Machine-learning estimates, not calculations

Calculations on N migration by the interstitial mechanism in Ga2O3 (C2/m) (β-phase, charge +5) with estimated r2SCAN yield an energy barrier for diffusion (excluding formation) of 1.78 eV.
Calculations on substitutional indium on the tin sublattice next to a magnesium atom occupying a tin site in alpha-SnO (P4/nmm) with estimated HSE06 yield a binding energy of the pair in charge state -1 of 0.08 eV.
Calculations on arsenic in place of one oxygen atom paired with tantalum replacing a hafnium atom in ferroelectric orthorhombic HfO2 with estimated HSE06 (remark: shallow levels aren't counted) yield a charge transition level (+4/+2) below the conduction band minimum of 4.17 eV.
With surrogate HSE06, we obtain for a nearest-neighbor pair of a N interstitial and a Ge_Si substitution in low quartz (SiO2) (remark: shallow levels aren't counted) an energy of the +2/+1 transition above the valence band top of 0.74 eV.
Calculations on the Ge_C-V_C pair in TiC (Fm-3m) (rock-salt) with ML-predicted r2SCAN yield an energy barrier for diffusion (excluding formation) of 4.62 eV.
Calculations on Ba on the Zr sublattice in the first coordination shell of a single Mg atom replacing Zr in baddeleyite (ZrO2) with surrogate HSE06 yield a fixed-charge binding energy for Ba_Zr(0) + Mg_Zr(-2) → Ba_Zr–Mg_Zr(-2) of 1.54 eV.
Calculations on interstitially diffusing S with charge -2 in GaSb (zinc-blende) with estimated r2SCAN yield a kinetic barrier to long-range diffusion of 1.14 eV.
Calculations on a single Ni interstitial next to Sc substituting for Al in wurtzite AlN with estimated HSE06 yield a binding energy when E_F lies at the valence band's top of 0.2 eV.
With ML-estimated HSE06, we obtain for the nearest-neighbour pair of the Co_i defect and Mn at an interstitial site in alpha-Al2O3 a binding energy with the Fermi level at the valence band's top of -2.98 eV.
Calculations on the La_Si-H_i pair in 4H-SiC (P63mc) with ML-predicted HSE06 yield a binding energy (positive if they attract) (La_Si(0) + H_i(+1) → La_Si–H_i(+1)) of 1.34 eV.
With ML-predicted HSE06, we obtain for Pt on C's site next to a vacancy of C in diamond a binding energy (positive if they attract) (Pt_C(0) + v_C(-1) → Pt_C–v_C(-1)) of 9.05 eV.
Calculations on a C atom occupying a S site paired with C on the S site in bulk 2H-WS2 with estimated HSE06 yield a defect-pair binding energy for C_S(0) + C_S(0) → C_S–C_S(0) of 1.37 eV.
Calculations on the Ca_Sn-Hf_Sn pair in cassiterite (SnO2) with ML-predicted HSE06 (remark: shallow levels aren't counted) yield a position of the -1/-2 level above the VBM of 1.4 eV.
With estimated HSE06, we obtain for carbon replacing a boron atom paired with tin in place of one boron atom in h-BN (remark: shallow levels aren't counted) a +2/0 ionization level above the VBM of 2.32 eV.
With estimated HSE06, we obtain for an extra K atom between lattice sites directly beside N at a site normally held by Si in silicon a binding energy (positive if they attract) (Fermi level at the conduction band's bottom) of 1.21 eV.
Calculations on a complex of Si substituting for N and a Fe atom at an interstitial site in β-Si3N4 with ML-HSE06 yield a binding energy associated with Si_N(-1) + Fe_i(-1) → Si_N–Fe_i(-2) of 0.82 eV.
Calculations on the N_O-Zn_Zr complex in HfZrO4 (Pc) (an ordered alloy) with ML-predicted HSE06 (remark: shallow levels aren't counted) yield a distance of the -1/-3 level below the conduction band of 3.04 eV.
Calculations on a vacancy on the O sublattice with one Fe atom in place of a host Zr atom as its nearest neighbour in ZrSiO4 (I41/amd) with surrogate HSE06 yield a binding energy (positive if they attract) (Fe_Zr(-1) + v_O(0) → Fe_Zr–v_O(-1)) of 0.6 eV.
With ML-estimated HSE06, we obtain for Ta substituting for Hf paired with As at a site normally held by Si at nearest-neighbour distance in zircon-type HfSiO4 a binding energy when E_F lies at the conduction band's bottom of -1.57 eV.
With ML-estimated HSE06, we obtain for a V_Ce vacancy beside Se on the O site in ceria (CeO2) (Fm-3m) a binding energy evaluated at mid-gap of 3.41 eV.
Calculations on As_i with charge -1 in CaF2 (Fm-3m) (fluorite-type) with ML-estimated HSE06 yield a diffusion barrier of 0.71 eV.
Calculations on a nearest-neighbor pair of substitutional carbon on the oxygen sublattice and substitutional silver on the zinc sublattice in wurtzite ZnO with ML-HSE06 yield a binding energy when E_F lies at mid-gap of 1.35 eV.
With ML-predicted HSE06, we obtain for the Cd_In-I_O pair in cubic In2O3 (remark: shallow levels aren't counted) a transition level above valence band (+4/+2) of 0.41 eV.
Calculations on Lu at a site normally held by Ti paired with one Ca atom in place of a host Ti atom at nearest-neighbour distance in rutile (TiO2) with ML-predicted HSE06 yield a binding energy (positive if they attract) (between neutral defects) of 0.35 eV.